Surrogate-model predictions for real and hypothetical materials.

When ZrNi on Si(001) is calculated with ML-r²SCAN with HSE06 band edges (remark: this method failed a lab check), the E$_{F}$ − E$_{v}$ at the interface is 0.79 eV.
We ran ML-DFT-r2SCAN on cubic LiInSeS in P$\bar{4}$3n and found that its energy separation to the next conduction band is 1.44 eV.
When AsBr6Rb3 in P21/c is calculated with ML-r²SCAN+rVV10 shifted to the HSE06 gap, the index of refraction at 589 nm is 2.01.
When trigonal SrPtSO$_{6}$ in P312 is calculated with ML-r²SCAN shifted to the HSE06 gap, the ordinary-ray index of refraction at a wavelength of 589 nm is 2.12.
We ran ML-r²SCAN+rVV10 with HSE06 band edges on tetragonal Pt$_{2}$Si (100)/cubic ZrO$_{2}$ (110) (remark: this method failed a lab check) and found that its E$_{F}$ − E$_{v}$ at the interface is 3.31 eV.
When orthorhombic Ca$_{3}$MnN$_{3}$ in Cmcm (at 300 kelvin) is calculated with ML-DFT-r2SCAN, the phonon frequency at which cumulative κ$_{lat}$ reaches 50% of the total is 84.3 cm-1.
We ran ML-DFT-r2SCAN on monoclinic NbNi$_{3}$Ir in Cm and found that its transverse speed of sound is 2.84 km/s.
When orthorhombic Ba$_{3}$Mg$_{4}$IrAu$_{7}$ in Cmmm is calculated with ML-DFT-r2SCAN, the imaginary part of the interband dielectric function at 0.5 eV is 68.